Output of a DFT surrogate for possibly hypothetical materials:

[ML-hybrid DFT (HSE06)] SnNa2AsH [P21/m]: estimated band gap = 0.98 eV